Machine-learning estimates

When La6BiS4 (Cmcm) is calculated with ML-r²SCAN, the visible light transmission (VLT) through a 10 nm film is 62 %.